Surrogate-model predictions for possibly hypothetical materials (not simulated directly):

Crystal; Theory; Remark; Predicted Tauc gap [eV]
amorphous Hf17Ta59Sn24; ML-r2SCAN with HSE06's shift; "a learned potential made the glass; this method failed a lab check"; 2.56
Sb0.51Te0.43Ge0.06 glass; ML-r2SCAN with HSE06's shift; "a learned potential made the glass; this method failed a lab check"; 0.42
amorphous Pt66Nb12Ti12Ta10 oxide; ML-r2SCAN with HSE06's shift; "a learned potential made the glass; this method failed a lab check"; 3.70
amorphous Ta67Hf20La13 oxide; ML-r2SCAN with HSE06's shift; "a learned potential made the glass; this method failed a lab check"; 4.81
Te0.69Sb0.21In0.1 glass; ML-r2SCAN with HSE06's shift; "a learned potential made the glass; this method failed a lab check"; 0.65
Ge0.36Se0.31Te0.23Sb0.1 glass; ML-r2SCAN with HSE06's shift; "a learned potential made the glass; this method failed a lab check"; 0.70
amorphous Al67Sn33 oxide; ML-r2SCAN with HSE06's shift; "a learned potential made the glass; this method failed a lab check"; 3.58
Ti0.52B0.42Pb0.06O1.73 glass; ML-r2SCAN with HSE06's shift; "a learned potential made the glass; this method failed a lab check"; 4.08
Se0.62Nb0.29As0.09 glass; ML-r2SCAN with HSE06's shift; "a learned potential made the glass; this method failed a lab check"; 1.69
Hf0.78P0.14Ti0.08Ox glass; ML-r2SCAN with HSE06's shift; "a learned potential made the glass; this method failed a lab check"; 4.47
amorphous P42Zn38Hf20 oxide; ML-r2SCAN with HSE06's shift; "a learned potential made the glass; this method failed a lab check"; 5.50
Al0.44Na0.36Ca0.2O1.04 glass; ML-r2SCAN with HSE06's shift; "a learned potential made the glass; this method failed a lab check"; 4.71
amorphous Ir87B7Si6 oxynitride with 39% N; ML-r2SCAN with HSE06's shift; "a learned potential made the glass; this method failed a lab check"; 2.88
Si0.54Ca0.33Al0.13O1.6 glass; ML-r2SCAN with HSE06's shift; "a learned potential made the glass; this method failed a lab check"; 6.50
amorphous Mo56P34Si10 oxide; ML-r2SCAN with HSE06's shift; "a learned potential made the glass; this method failed a lab check"; 3.97
amorphous Ti46La21Nb17Al16 oxide; ML-r2SCAN with HSE06's shift; "a learned potential made the glass; this method failed a lab check"; 4.29
As0.69Ti0.31 glass; ML-r2SCAN with HSE06's shift; "a learned potential made the glass; this method failed a lab check"; 1.88
amorphous Si12S61Se27; ML-r2SCAN with HSE06's shift; "a learned potential made the glass; this method failed a lab check"; 2.04
silicon calcium yttrium oxynitride glass (Si0.64Ca0.33Y0.03O0.71N0.63); ML-r2SCAN with HSE06's shift; "a learned potential made the glass; this method failed a lab check"; 4.94
Hf0.57Al0.3Mg0.13O1.72 glass; ML-r2SCAN with HSE06's shift; "a learned potential made the glass; this method failed a lab check"; 5.67
Al0.54Se0.28Si0.18 glass; ML-r2SCAN with HSE06's shift; "a learned potential made the glass; this method failed a lab check"; 1.77
Nb0.72Ta0.17Ti0.11O2.45 glass; ML-r2SCAN with HSE06's shift; "a learned potential made the glass; this method failed a lab check"; 4.17
Se0.83Al0.17 glass; ML-r2SCAN with HSE06's shift; "a learned potential made the glass; this method failed a lab check"; 1.44
amorphous Fe78Si16Al6 oxide; ML-r2SCAN with HSE06's shift; "a learned potential made the glass; this method failed a lab check"; 4.02
amorphous Zr59Ti19Hf14Nb8 oxide; ML-r2SCAN with HSE06's shift; "a learned potential made the glass; this method failed a lab check"; 4.36
aluminum silicon hafnium oxynitride glass (Al0.63Si0.3Hf0.07O0.69N0.663); ML-r2SCAN with HSE06's shift; "a learned potential made the glass; this method failed a lab check"; 4.46
amorphous Ga13Ge9Te43Se35; ML-r2SCAN with HSE06's shift; "a learned potential made the glass; this method failed a lab check"; 0.82
Y0.88Na0.08Hf0.04Ox glass; ML-r2SCAN with HSE06's shift; "a learned potential made the glass; this method failed a lab check"; 5.13
Al0.74B0.2Bi0.06Ox glass; ML-r2SCAN with HSE06's shift; "a learned potential made the glass; this method failed a lab check"; 5.01
Si0.43La0.29Zn0.28O1.58 glass; ML-r2SCAN with HSE06's shift; "a learned potential made the glass; this method failed a lab check"; 5.45
Se0.42Ge0.37As0.12Ga0.09 glass; ML-r2SCAN with HSE06's shift; "a learned potential made the glass; this method failed a lab check"; 0.83
Hf0.7Si0.18Sr0.12O1.88 glass; ML-r2SCAN with HSE06's shift; "a learned potential made the glass; this method failed a lab check"; 5.69